Machine-learning estimates:

When Cs2RbPb4CuBr12 (C2/m) is calculated with ML-PBE0, the estimated band gap is 3.4 eV.

When triclinic VO(PO<sub>4</sub>) (P-1, triclinic) is calculated with ML-DD-RSH-CAM with spin-orbit coupling, the estimated band gap is 4.5 eV.